Estimated by a model fitted to DFT

compound, system, method, remark, charge-state transition level (+/0) referenced to the VBM [eV]
4H-SiC, F(i)–O(Si) complex, ML-estimated HSE06 hybrid DFT, shallow levels aren't counted, 1.76